Machine-learning estimates, not calculations

At the estimated r2SCAN+rVV10 level, Fm-3m HfC(100) on Immm Li2PdO2(011) (remark: this method failed a lab check: work of separation) shows a work of separation W_sep of 0.7 J m-2.
At the estimated r2SCAN+rVV10 level, Fm-3m TaC(100) on P4/mmm PdHg(101) shows a work of separation W_sep of 2 J m-2.
According to estimated r2SCAN+rVV10, cubic PmPo(100) with a hexagonal TiB2(10-11) overlayer has a work of separation W_sep of 1.7 J m-2.
According to estimated r2SCAN+rVV10, tetragonal ZnSnP2(110) with a defect chalcopyrite ZnIn2Se4(100) overlayer has a work of separation W_sep of 0.7 J m-2.
According to estimated r2SCAN+rVV10, HfO2(001) (Pbca) with an orthorhombic Sr2Ge(100) overlayer has a work of separation W_sep of 1.2 J m-2.
At the estimated r2SCAN+rVV10 level, ε-Ni3N(11-21) with a D019 Ti3Al(10-10) overlayer shows a work of separation W_sep of 5.2 J m-2.
According to estimated r2SCAN+rVV10, tetragonal LuVO4(110) with a rhombohedral LiNbO3(11-20) overlayer has a work of separation W_sep of 1.6 J m-2.
At the estimated r2SCAN+rVV10 level, cubic C(100) with a cubic HfO2(111) overlayer shows a work of separation W_sep of 2.3 J m-2.
At the estimated r2SCAN+rVV10 level, orthorhombic Sb2Se3(100) with a cubic CdS(110) overlayer shows a work of separation W_sep of 0.3 J m-2.
At the estimated r2SCAN+rVV10 level, tetragonal NbRu(111) with a rhombohedral NiS(11-20) overlayer shows a work of separation W_sep of 3.4 J m-2.
According to estimated r2SCAN+rVV10, face-centered cubic Rh(110) with a body-centered cubic K(111) overlayer has a work of separation W_sep of 1.5 J m-2.
At the estimated r2SCAN+rVV10 level, the CuZn(110)/Mo-terminated CuAl2-type Mo2B(001) interface (remark: this method has passed no lab check, and failed one on pairs that react) shows a work of separation W_sep of 3.7 J m-2.
According to estimated r2SCAN+rVV10, P63/mmc BN(0001) on F-43m AlP(111)A has a work of separation W_sep of 0.4 J m-2.
According to estimated r2SCAN+rVV10, Im-3m Nb(110) on P4mm BaTiO3(110) (remark: this method failed a lab check: work of separation) has a work of separation W_sep of 2.1 J m-2.
At the estimated r2SCAN+rVV10 level, orthorhombic Sr2Si(100) with a cubic TmMg(110) overlayer (remark: this method failed a lab check: work of separation) shows a work of separation W_sep of 1.1 J m-2.
At the estimated r2SCAN+rVV10 level, K(110) on S-ended Ti2SC(0001) (211 MAX structure) (remark: this method has passed no lab check, and failed one on pairs that react) shows a work of separation W_sep of 1.5 J m-2.
According to estimated r2SCAN+rVV10, rhombohedral Al2O3(01-12) with a trigonal Cs2PtC2(11-20) overlayer has a work of separation W_sep of 0.8 J m-2.
At the estimated r2SCAN+rVV10 level, orthorhombic PbBr2(001) with a TiSi2(001) (Fddd) overlayer (remark: this method failed a lab check: work of separation) shows a work of separation W_sep of 1 J m-2.
According to estimated r2SCAN+rVV10, face-centered cubic Pb(100) with a hexagonal Ti(10-11) overlayer has a work of separation W_sep of 2.2 J m-2.
According to estimated r2SCAN+rVV10, the Rh(001)/ζ-Fe2N-type V2C(111) interface (remark: this method has passed no lab check, and failed one on pairs that react) has a work of separation W_sep of 5.1 J m-2.
At the estimated r2SCAN+rVV10 level, orthorhombic PtSi(011) with a face-centered cubic Rh(111) overlayer shows a work of separation W_sep of 3.8 J m-2.
According to estimated r2SCAN+rVV10, hexagonal WC(10-10) with a face-centered cubic Pb(111) overlayer has a work of separation W_sep of 1.8 J m-2.
According to estimated r2SCAN+rVV10, trigonal TiTe2(0001) with a CrSi2-type TaGe2(10-10) overlayer has a work of separation W_sep of 1.1 J m-2.
At the estimated r2SCAN+rVV10 level, trigonal La2O3(01-11) with a rhombohedral Ga2O3(01-12) overlayer shows a work of separation W_sep of 1.9 J m-2.